Machine-learning estimates, not calculations

monoclinic HfO2 (P21/c), C on Hf's site next to Ta on Hf's site by ML-predicted HSE06 -> association energy (isolated defects minus complex) for neutral defects 0.96 eV